* W (110)/Ga$_2$O$_3$ (010) (β-gallia structure) stack: ML-r²SCAN+rVV10 (remark: this method failed a lab check) work of separation 3.05 J m⁻²
* V (110)/Ta$_2$C (0001) (anti-CdI2 type) stack: ML-r²SCAN+rVV10 (remark: this method failed a lab check) work of separation 5.54 J m⁻²
* Ir(001) on ZnO(10−10) (wurtzite structure): ML-r²SCAN+rVV10 (remark: this method failed a lab check) work of separation 2.21 J m⁻²
* Cu (001)/PbF$_2$ (111) (fluorite type) stack: ML-r²SCAN+rVV10 (remark: this method failed a lab check) work of separation 0.71 J m⁻²
* Cr (110)/CeO$_2$ (111) (fluorite type) stack: ML-r²SCAN+rVV10 (remark: this method failed a lab check) work of separation 2.57 J m⁻²
* Co (0001)/Nb$_2$C (01$\bar{1}$1) (anti-CdI2 type) stack: ML-r²SCAN+rVV10 (remark: this method failed a lab check) work of separation 3.97 J m⁻²
* Fe(110) on MoO3(100) (molybdite structure): ML-r²SCAN+rVV10 (remark: this method failed a lab check) work of separation 1.94 J m⁻²
* Ni (001)/ZnAl$_2$O$_4$ (001) (spinel type) stack: ML-r²SCAN+rVV10 (remark: this method failed a lab check) work of separation 1.38 J m⁻²
* Pt (111)/Zr-terminated Zr$_2$SnC (0001) (211 MAX type) stack: ML-r²SCAN+rVV10 (remark: this method failed a lab check) work of separation 5.87 J m⁻²
* W (110)/MgWO$_4$ ($\bar{1}$11) (wolframite type) stack: ML-r²SCAN+rVV10 (remark: this method failed a lab check) work of separation 1.69 J m⁻²
* Sc (0001)/OsO$_2$ (101) (rutile type) stack: ML-r²SCAN+rVV10 (remark: this method failed a lab check) work of separation 5.77 J m⁻²
* Ru (0001)/Sr-terminated SrSnO$_3$ (010) (orthorhombic perovskite type) stack: ML-r²SCAN+rVV10 (remark: this method failed a lab check) work of separation 0.96 J m⁻²
* W (110)/Ta-terminated TaN (0001) (tungsten carbide structure) stack: ML-r²SCAN+rVV10 (remark: this method failed a lab check) work of separation 6.36 J m⁻²
* Pt (001)/IrO$_2$ (100) (rutile type) stack: ML-r²SCAN+rVV10 (remark: this method failed a lab check) work of separation 2.65 J m⁻²
* Au (001)/PdCoO$_2$ (01$\bar{1}$1) (delafossite type) stack: ML-r²SCAN+rVV10 (remark: this method failed a lab check) work of separation 1.64 J m⁻²
* NiAl (110)/B-terminated HfB$_2$ (0001) (aluminium diboride type) stack: ML-r²SCAN+rVV10 (remark: this method failed a lab check) work of separation 4.06 J m⁻²
* Ba(110) on MgGa2O4(001) (spinel structure): ML-r²SCAN+rVV10 (remark: this method failed a lab check) work of separation 1.05 J m⁻²
* Sb (0001)/NaTaO$_3$ (120) (orthorhombic perovskite type) stack: ML-r²SCAN+rVV10 (remark: this method failed a lab check) work of separation 0.21 J m⁻²
* Pt (001)/OsB$_2$ (210) (ruthenium diboride type) stack: ML-r²SCAN+rVV10 (remark: this method failed a lab check) work of separation 4.08 J m⁻²
* Pd (111)/ZnTiO$_3$ (10$\bar{1}$4) (ilmenite type) stack: ML-r²SCAN+rVV10 (remark: this method failed a lab check) work of separation 1.24 J m⁻²
* Re (0001)/TiAl-terminated Ti$_3$AlN (001) (antiperovskite type) stack: ML-r²SCAN+rVV10 (remark: this method failed a lab check) work of separation 4.09 J m⁻²
* Na(110) on N-ended Ti3AlN(001) (antiperovskite structure): ML-r²SCAN+rVV10 (remark: this method failed a lab check) work of separation 0.98 J m⁻²
* Pd (111)/C-terminated Ti$_3$AlC (111) (antiperovskite type) stack: ML-r²SCAN+rVV10 (remark: this method failed a lab check) work of separation 4.79 J m⁻²
* TiAl (101)/Mo$_2$C (111) (ζ-Fe2N type) stack: ML-r²SCAN+rVV10 (remark: this method failed a lab check) work of separation 3.76 J m⁻²
* Zr (0001)/N-terminated TaN (11$\bar{2}$1) (ε-TaN structure) stack: ML-r²SCAN+rVV10 (remark: this method failed a lab check) work of separation 4.38 J m⁻²
* RuAl (110)/YVO$_4$ (110) (zircon type) stack: ML-r²SCAN+rVV10 (remark: this method failed a lab check) work of separation 1.10 J m⁻²
* Ba (110)/BeO (11$\bar{2}$0) (wurtzite type) stack: ML-r²SCAN+rVV10 (remark: this method failed a lab check) work of separation 0.51 J m⁻²
* La (111)/AlPO$_4$ (10$\bar{1}$2) (berlinite type) stack: ML-r²SCAN+rVV10 (remark: this method failed a lab check) work of separation 1.37 J m⁻²
* V (110)/Ta-terminated Ta$_2$N (10$\bar{1}$1) (ε-Fe2N type) stack: ML-r²SCAN+rVV10 (remark: this method failed a lab check) work of separation 4.82 J m⁻²
* Rh (111)/Ta-terminated TaB$_2$ (0001) (aluminium diboride type) stack: ML-r²SCAN+rVV10 (remark: this method failed a lab check) work of separation 6.32 J m⁻²
* CuZn (110)/SrF$_2$ (111) (fluorite type) stack: ML-r²SCAN+rVV10 (remark: this method failed a lab check) work of separation 0.40 J m⁻²
* Ga (010)/Ni$_2$Si (210) (Co2Si type) stack: ML-r²SCAN+rVV10 (remark: this method failed a lab check) work of separation 2.62 J m⁻²